Estimates for ideal, clean interfaces

rhombohedral Ga3PO7(11-20) with a hexagonal Ru(10-10) overlayer was studied in ML-predicted r2SCAN+rVV10 (remark: this method failed a lab check: work of separation), where its work of separation per unit area equals 2.4 J m-2.
Within ML-predicted r2SCAN+rVV10, C15 MgCu2(111) with a fcc Co(110) overlayer is found to have a work of separation per unit area of 3.16 J m-2.
Within ML-predicted r2SCAN+rVV10, Fm-3m Pb(100) on P-3m1 CaMg2N2(10-11) (remark: this method failed a lab check: work of separation) is found to have a work of separation per unit area of 0.7 J m-2.
Within ML-predicted r2SCAN+rVV10, tetragonal InGaSb2(001) [zincblende (100)] with a tetragonal CoGa3(001) overlayer (remark: this method failed a lab check: work of separation) is found to have a work of separation per unit area of 1.76 J m-2.
rhombohedral Ga2O3(0001) with a zinc-blende AlSb(111)B overlayer was studied in ML-predicted r2SCAN+rVV10, where its work of separation per unit area equals 1.37 J m-2.
Within ML-predicted r2SCAN+rVV10, cubic CsHgF3(100) with a tetragonal PbClF(001) overlayer is found to have a work of separation per unit area of 0.42 J m-2.
Within ML-predicted r2SCAN+rVV10, hexagonal CuScO2(11-20) with a perovskite YScO3(001) overlayer is found to have a work of separation per unit area of 1.73 J m-2.
Within ML-predicted r2SCAN+rVV10, tetragonal FePt(101) with a tetragonal Nb3Si2(110) overlayer is found to have a work of separation per unit area of 4.22 J m-2.
cubic ZrRh3(100) with a cubic ZrMo2(110) overlayer was studied in ML-predicted r2SCAN+rVV10, where its work of separation per unit area equals 5.26 J m-2.
Pt3Sn(111) on MgO(110) (rock salt structure) was studied in ML-predicted r2SCAN+rVV10 (remark: this method failed a lab check: a work of adhesion's change between two substrates), where its interface separation energy equals 1.8 J m-2.
tetragonal Pb2ZrTiO6(110) [perovskite (100)] with a bcc Na(110) overlayer was studied in ML-predicted r2SCAN+rVV10 (remark: this method failed a lab check: work of separation), where its work of separation per unit area equals 1.01 J m-2.
Within ML-predicted r2SCAN+rVV10, the Cd(0001)/HfSi2(111) (C49 type) interface (remark: this method has passed no lab check, and failed one on pairs that react) is found to have an interface separation energy of 1.31 J m-2.
Pnma GeS(001) on Fm-3m SrF2(111) was studied in ML-predicted r2SCAN+rVV10, where its work of separation per unit area equals 0.2 J m-2.
Within ML-predicted r2SCAN+rVV10, orthorhombic Si2N2O(110) with an orthorhombic TiGe2(111) overlayer (remark: this method failed a lab check: work of separation) is found to have a work of separation per unit area of 1.42 J m-2.
cubic TaN(100) with a cubic TbHg(110) overlayer was studied in ML-predicted r2SCAN+rVV10, where its work of separation per unit area equals 2.27 J m-2.
rhombohedral BaGeF6(11-20) with an orthorhombic Y4C5(010) overlayer was studied in ML-predicted r2SCAN+rVV10 (remark: this method failed a lab check: work of separation), where its work of separation per unit area equals 0.91 J m-2.
Within ML-predicted r2SCAN+rVV10, rhombohedral RbHoSe2(10-14) with a hexagonal TaSi2(10-10) overlayer (remark: this method failed a lab check: work of separation) is found to have a work of separation per unit area of 1.21 J m-2.
the Ag(001)/Zr-terminated SrZrO3(010) (orthorhombic perovskite type) interface was studied in ML-predicted r2SCAN+rVV10 (remark: this method failed a lab check: a work of adhesion's change between two substrates), where its interface separation energy equals 0.93 J m-2.
Within ML-predicted r2SCAN+rVV10, orthorhombic GeS(100) with a fcc Co(111) overlayer (remark: this method failed a lab check: work of separation) is found to have a work of separation per unit area of 1.55 J m-2.
Cmcm BaPd(010) on P-3m1 Sc2C(01-11) was studied in ML-predicted r2SCAN+rVV10, where its work of separation per unit area equals 1.03 J m-2.
Within ML-predicted r2SCAN+rVV10, orthorhombic CaZrO3(001) with a cubic CsAu(100) overlayer is found to have a work of separation per unit area of 0.66 J m-2.
δ-ZnCl2(100) with an AlB2-type YbSi2(10-11) overlayer was studied in ML-predicted r2SCAN+rVV10 (remark: this method failed a lab check: work of separation), where its work of separation per unit area equals 0.99 J m-2.
Co(0001) on TiSi2(111) (C54 structure) was studied in ML-predicted r2SCAN+rVV10 (remark: this method has passed no lab check, and failed one on pairs that react), where its interface separation energy equals 3.47 J m-2.
hexagonal Hf5Al3N(0001) with a hexagonal NbSi2(0001) overlayer was studied in ML-predicted r2SCAN+rVV10, where its work of separation per unit area equals 3.75 J m-2.
Fm-3m Co2MnSi(110) on P6/mmm NbAu2(10-10) was studied in ML-predicted r2SCAN+rVV10, where its work of separation per unit area equals 4.03 J m-2.
Within ML-predicted r2SCAN+rVV10, I4/mmm In(110) on I4/mcm Mo2B(211) is found to have a work of separation per unit area of 2.6 J m-2.
Within ML-predicted r2SCAN+rVV10, hexagonal AlB2(0001) with a tetragonal PdHg(101) overlayer is found to have a work of separation per unit area of 2.78 J m-2.
Within ML-predicted r2SCAN+rVV10, hexagonal Cd(0001) with a CsCl-type PrHg(111) overlayer is found to have a work of separation per unit area of 1.5 J m-2.
Within ML-predicted r2SCAN+rVV10, the Pt(001)/BaO-terminated BaSnO3(001) (cubic perovskite type) interface (remark: this method failed a lab check: a work of adhesion's change between two substrates) is found to have an interface separation energy of 1.2 J m-2.
Fdd2 Y3Ge5(010) on Cmcm BaPdS2(010) was studied in ML-predicted r2SCAN+rVV10 (remark: this method failed a lab check: work of separation), where its work of separation per unit area equals 1.3 J m-2.
α-GaGeTe(0001) with an enargite Cu3AsS4(010) overlayer was studied in ML-predicted r2SCAN+rVV10, where its work of separation per unit area equals 0.29 J m-2.
Within ML-predicted r2SCAN+rVV10, aragonite-type LaBO3(101) with a WC-type MoP(10-10) overlayer (remark: this method failed a lab check: work of separation) is found to have a work of separation per unit area of 0.66 J m-2.